Task: estimate the ML-r2SCAN+U result for La₂Mo₂O₇ [No. 88].
Answer: energy of formation -2.93 eV per atom

Q: What does ML-r2SCAN give for Zr₆GeTe₂ [No. 71]?
A: The energy of formation is -0.67 eV per atom.

Task: estimate the ML-r2SCAN+rVV10 result for GaGeO₄(CO₂) [No. 59].
Answer: energy of formation -1.54 eV per atom

Q: What does ML-OFR2 give for Hf₄CP₂N [No. 164]?
A: The energy of formation is -1.37 eV per atom.

Q: What does ML-r2SCAN give for LiMg₂GaCu [No. 166]?
A: The energy of formation is -0.16 eV per atom.

Q: What does ML-r2SCAN+rVV10 give for KPmTe₂ [No. 15]?
A: The energy of formation is -1.65 eV per atom.

Q: What does ML-PBEsol give for Co₅PtAl₆ [No. 65]?
A: The energy of formation is -0.72 eV per atom.

Q: What does ML-r2SCAN give for LaAu2Ge [P4mm]?
A: The energy of formation is -0.68 eV per atom.

Task: estimate the ML-r2SCAN result for Ti₃ZrO₂ [No. 71].
Answer: energy of formation -1.91 eV per atom

Task: estimate the ML-r2SCAN result for HfTiZn [P4/nmm].
Answer: energy of formation -0.16 eV per atom

Q: What does ML-r2SCAN+rVV10 give for Sr4SbCl5 [Immm]?
A: The energy of formation is -2.46 eV per atom.

Task: estimate the ML-r2SCAN result for Bi3ZnO6 [Ibam].
Answer: energy of formation -1.17 eV per atom

Task: estimate the ML-HSE06+D3 result for KZnInAs₂ [No. 62].
Answer: energy of formation -0.46 eV per atom

Q: What does ML-r2SCAN give for MoNi₄Pt₅ [No. 123]?
A: The energy of formation is -0.15 eV per atom.

Task: estimate the ML-r2SCAN+rVV10 result for K14BaNiSb7Pd14 [P4mm].
Answer: energy of formation -0.41 eV per atom

Q: What does ML-PBEsol give for PdSi₂ [No. 225]?
A: The energy of formation is -0.25 eV per atom.

Task: estimate the ML-r2SCAN result for Fe2PtSn [F-43m].
Answer: energy of formation -0.10 eV per atom

Q: What does ML-r2SCAN+U give for SrMn(SeO4)2 [R-3]?
A: The energy of formation is -1.54 eV per atom.

Q: What does ML-rev-vdW-DF2 give for SrCuO₃ [No. 15]?
A: The energy of formation is -1.51 eV per atom.

Task: estimate the ML-r2SCAN+U result for Sr3La2Co4InO15 [P1].
Answer: energy of formation -2.23 eV per atom

Q: What does ML-r2SCAN+rVV10 give for BeCdAg₄Pb₂Se₈ [No. 111]?
A: The energy of formation is -0.30 eV per atom.

Task: estimate the ML-r2SCAN+rVV10 result for LiSbO₂ [No. 14].
Answer: energy of formation -1.78 eV per atom

Q: What does ML-r2SCAN give for Cr₆NiP₄ [No. 187]?
A: The energy of formation is -0.43 eV per atom.

Task: estimate the ML-r2SCAN result for Ba6Mn5O13 [C2].
Answer: energy of formation -2.56 eV per atom

Task: estimate the ML-r2SCAN result for Y₁₂Ni₅Bi [No. 71].
Answer: energy of formation -0.35 eV per atom

Q: What does ML-PBEsol give for CoMn₂ZnGe₄ [No. 166]?
A: The energy of formation is -0.05 eV per atom.

Q: What does ML-r2SCANh give for YV₇O₁₉ [No. 150]?
A: The energy of formation is -2.64 eV per atom.

Q: What does ML-r2SCAN give for Sr₈RhPt₂ [No. 12]?
A: The energy of formation is -0.42 eV per atom.

Q: What does ML-r2SCAN give for Zr7Ni3Te2As7 [P-6m2]?
A: The energy of formation is -1.03 eV per atom.

Task: estimate the ML-r2SCAN result for Sc₆Zr₇N₁₂ [No. 148].
Answer: energy of formation -2.04 eV per atom

Q: What does ML-r2SCAN give for Ca₂Pt₄CuP₃ [No. 115]?
A: The energy of formation is -0.88 eV per atom.

Task: estimate the ML-r2SCAN result for KLiCdH₄ [No. 173].
Answer: energy of formation -0.24 eV per atom